Machine-learning estimates, not calculations

wurtzite AlN, complex of one As atom in place of a host N atom and the N vacancy at nearest-neighbour separation
functional: surrogate HSE06
remark: shallow levels aren't counted
thermodynamic +3/+2 level above the valence band: 0.92 eV

monoclinic HfO2 (P21/c), one Na atom in place of a host Hf atom next to one F atom in place of a host O atom
functional: ML-HSE06
binding energy with pair and constituents neutral: 5.63 eV

3C-SiC, complex of a single S atom replacing C and S occupying one C site at nearest-neighbour separation
functional: ML-HSE06
binding energy (positive if they attract) (between neutral defects): -0.88 eV

HfZrO4 (Pc), single Ta atom replacing Zr next to the Y-on-Hf substitution, an ordered alloy
functional: estimated HSE06
reaction energy gain for Ta_Zr(-3) + Y_Hf(-1) → Ta_Zr–Y_Hf(-4): -0.25 eV

bulk 2H-MoS2, 1NN complex of N substituting for S with Sn substituting for Mo
functional: ML-predicted HSE06
remark: shallow levels aren't counted
-2/-3 transition level relative to the CBM (downward): 0.21 eV

C (Fd-3m), Ga migration by the vacancy mechanism, diamond-cubic, on C's site, paired with a vacancy of C, charge +1
functional: surrogate r2SCAN
migration barrier: 9.31 eV

bixbyite In2O3, S on O's site next to Y on In's site
functional: surrogate HSE06
remark: shallow levels aren't counted
thermodynamic charge transition level (+6/+4) from the valence band: 0.67 eV

h-BN (P63/mmc), As-on-N substitution directly beside a single C interstitial
functional: surrogate HSE06
binding energy associated with As_N(0) + C_i(0) → As_N–C_i(0): 1.63 eV

crystalline InGaZnO4, with Ga and Zn ordered in rows, single Sn atom replacing In and Be substituting for Ga side by side
functional: ML-estimated HSE06
neutral-state association energy: 2.52 eV

zircon-type HfSiO4, nearest-neighbor pair of manganese substituting for hafnium and a lanthanum atom occupying a hafnium site
functional: ML-estimated HSE06
binding energy of the pair in charge state -2: -0.07 eV

BeO, Mo_Be–V_Be complex, q = +2, wurtzite
functional: ML-HSE06
migration barrier: 2.88 eV

wurtzite GaN, In on the Ga site next to a missing Ga atom
functional: ML-predicted HSE06
energy gain upon In_Ga(0) + v_Ga(+1) → In_Ga–v_Ga(+1): 0.08 eV